* MgSiN2 (I-42d), Mg and Si on each other's sites, charge: 0: ML-r²SCAN energy to exchange two nearby atoms 3.46 eV
* CaHfGa14O24 (P3m1), F on O's site: ML-r2SCAN with HSE06 band edges (remark: further charges may be stable) transition level above valence band (+1/0) 4.21 eV